Properties predicted by machine learning for materials that may not exist (not simulated directly):

Calculations on BeSe (beryllium selenide) in No. 160 with ML-r2SCAN+rVV10 and r2SCAN yield a highest longitudinal piezoelectric charge constant d of 2.5 pC/N.
With ML-r²SCAN, we obtain for In₇SiIrO₈ in No. 216 a highest longitudinal piezoelectric charge constant d of 7.2 pC/N.
With ML-r²SCAN, we obtain for LaMg₃InAs₄ in No. 216 a highest longitudinal piezoelectric charge constant d of 4.2 pC/N.
Calculations on PtMnGe₄S₈ in No. 5 with ML-r2SCAN and HSE06 yield a highest longitudinal piezoelectric charge constant d of 4.7 pC/N.
Calculations on SrNdAl₃O₇ in No. 35 with ML-r²SCAN yield a highest longitudinal piezoelectric charge constant d of 4.9 pC/N.
Calculations on TiNb(PO₄)₃ (niobium titanium phosphate) in No. 161 with ML-r²SCAN yield a highest longitudinal piezoelectric charge constant d of 1.5 pC/N.
With ML-r²SCAN, we obtain for BaLi₂SiSe₄ in No. 23 a highest longitudinal piezoelectric charge constant d of 3.0 pC/N.
Calculations on CaSiTeO6 in P312 with ML-r²SCAN yield a highest longitudinal piezoelectric charge constant d of 1.5 pC/N.
With ML-r2SCAN+U and HSE06, we obtain for NiWSbO₆ in No. 102 a highest longitudinal piezoelectric charge constant d of 0.9 pC/N.
With ML-r²SCAN, we obtain for Ba₅Na₂Dy₂Sc₃Ag₃Se₁₅ in No. 143 a highest longitudinal piezoelectric charge constant d of 5.3 pC/N.
With ML-r2SCAN and HSE06, we obtain for Y₃AlVSe₇ in No. 173 a highest longitudinal piezoelectric charge constant d of 11.4 pC/N.
With ML-r²SCAN, we obtain for ZnBeS₂ in No. 115 a highest longitudinal piezoelectric charge constant d of 0.7 pC/N.
Calculations on In₂Te₂S in No. 44 with ML-r²SCAN yield a highest longitudinal piezoelectric charge constant d of 10.2 pC/N.
With ML-r²SCAN, we obtain for Ag₂MgSiSeS₃ in No. 8 a highest longitudinal piezoelectric charge constant d of 7.6 pC/N.
Calculations on Lu2Cu2S5 in Pna21 with ML-r2SCAN and HSE06 yield a highest longitudinal piezoelectric charge constant d of 1.4 pC/N.
With ML-r2SCAN+U and HSE06, we obtain for TaAcO4 in I41md a highest longitudinal piezoelectric charge constant d of 2.7 pC/N.
Calculations on CoNbO₄ in No. 109 with ML-r2SCAN+U and HSE06 yield a highest longitudinal piezoelectric charge constant d of 4.0 pC/N.
Calculations on Li₂InAlS₄ in No. 82 with ML-r²SCAN yield a highest longitudinal piezoelectric charge constant d of 5.1 pC/N.
With ML-r²SCAN, we obtain for ZnBeSe₂ in No. 33 a highest longitudinal piezoelectric charge constant d of 0.9 pC/N.
With ML-r²SCAN, we obtain for Mg₂BeGe₃N₆ in No. 122 a highest longitudinal piezoelectric charge constant d of 1.6 pC/N.
Calculations on Ca₂GeSe₂S₂ in No. 40 with ML-r2SCAN+rVV10 and r2SCAN yield a highest longitudinal piezoelectric charge constant d of 24.6 pC/N.
Calculations on NiAl₂S₃ in No. 36 with ML-r2SCAN+rVV10 and r2SCAN yield a highest longitudinal piezoelectric charge constant d of 4.1 pC/N.
Calculations on HfBe₂InCu₃S₇ in No. 121 with ML-r²SCAN yield a highest longitudinal piezoelectric charge constant d of 1.8 pC/N.
Calculations on InCrO₃ in No. 20 with ML-r2SCAN+U and PBEsol+U yield a highest longitudinal piezoelectric charge constant d of 1.6 pC/N.
With ML-r²SCAN, we obtain for CdSiAsSb in No. 9 a highest longitudinal piezoelectric charge constant d of 1.4 pC/N.
Calculations on CuP₂O₆ (copper(II) metaphosphate) in No. 5 with ML-r2SCAN+rVV10 and r2SCAN yield a highest longitudinal piezoelectric charge constant d of 8.9 pC/N.
Calculations on MgZrPd₂Sb₂ in No. 122 with ML-r²SCAN yield a highest longitudinal piezoelectric charge constant d of 1.8 pC/N.
Calculations on Ta₂Fe₂AlSb in No. 122 with ML-r²SCAN yield a highest longitudinal piezoelectric charge constant d of 5.6 pC/N.
Calculations on SrAg₂SiO₂S₂ in No. 5 with ML-r²SCAN yield a highest longitudinal piezoelectric charge constant d of 8.6 pC/N.
Calculations on stannite Ag₂ZnSiS₄ with ML-r²SCAN yield a highest longitudinal piezoelectric charge constant d of 4.8 pC/N.
Calculations on SiS (silicon monosulfide) in No. 36 with ML-r2SCAN+rVV10 and r2SCAN yield a highest longitudinal piezoelectric charge constant d of 3.5 pC/N.
With ML-r²SCAN, we obtain for Cu₂AlBiS₄ in No. 31 a highest longitudinal piezoelectric charge constant d of 7.2 pC/N.